Rough figures, taken from calculations and perturbed at random.

Approximate r²SCAN predicts the metastable charge-state transition level (+2/+1) referenced to the VBM for the Sr(Hf)–V(O) pair in m-HfO₂ (remark: the host may rearrange around Sr_Hf–v_O(+2); a lower state of Sr_Hf–v_O(+2) may be missing) to be about 0.56 eV.
Approximate PBE0 charge-state transition level (0/-1) referenced to the VBM for the C(O)–C(O) pair in monoclinic HfO₂ (P2₁/c) (remark: a level of C_O–C_O may be missing): about 4.2 eV.
According to approximate r2SCAN (VASP, relaxed), the shift in the Schottky barrier for electrons for the B_Si defect coordinated to 2 Ge and 2 Si at site 2 in plane 4 of Si₀.₅Ge₀.₅/a-Ti₀.₅₀(Si,Ge)0.50 junction sample 13 equals about 0.42 eV.
For the p-SBH of Cmcm YSi(010) on P-3m1 TiS2(0001) (remark: this method failed a lab check: a barrier's change between two metals on one substrate), approximate r2SCAN+rVV10 with HSE06 band edges yields about 0.67 eV.
The approximate r²SCAN value of the interfacial segregation energy relative to bulk Si₀.₇₅Ge₀.₂₅ for nitrogen occupying germanium or silicon sites at the interface of silicon grown on (001)-oriented Si₀.₇₅Ge₀.₂₅ (0.83 x 10^14 cm^-2) (remark: another sort of site lies lower; the alloy is an ordered stand-in; a nearly equal site gives another shift) is 0.10 eV.
Applied to the In₀.₃₇₅Ga₀.₆₂₅As/In₀.₅₆₂₅Ga₀.₄₃₇₅As heterojunction on InP(110), approximate HSE06 + spin-orbit coupling gives the VBM of In₀.₃₇₅Ga₀.₆₂₅As relative to In₀.₅₆₂₅Ga₀.₄₃₇₅As as about 0.1 eV.
We report the approximate r²SCAN metastable charge-state transition level (0/-1) referenced to the VBM for the C(O)–Cl(O) pair in β-Ga₂O₃ as 1.8 eV.
Here the three-dimensional diffusion barrier (upper limit) for interstitial Ta (Taᵢ) diffusion in bulk 2H-WSe₂ (q=0, unpaired electrons: 5) (remark: If the spin changes on the way, to 1 unpaired electrons, the barrier in r2SCAN could be as low as 1.43 eV; If the spin changes on the way, to 3 unpaired electrons, the barrier in r2SCAN in the smaller cell could be as low as 1.36 eV) is given by approximate r²SCAN as 3.45 eV.
Approximate HSE06 + spin-orbit coupling predicts the VBM of Zn₀.₀₆₂₅Cd₀.₉₃₇₅Se relative to Hg₀.₆₈₇₅Cd₀.₃₁₂₅Se for Zn0.0625Cd0.9375Se/Hg0.6875Cd0.3125Se on Zn0.0625Cd0.9375Se(001) to be -0.48 eV.
